Surrogate-model predictions

wurtzite GaN (P63mc), Ge on Ga's site next to interstitial Cr; estimated HSE06; association energy (Fermi level in the middle of the gap, positive means attraction) -0.52 eV
β-Ga2O3, Li interstitial defect paired with a Be interstitial defect; ML-HSE06; association energy (Fermi level in the middle of the gap, positive means attraction) -0.56 eV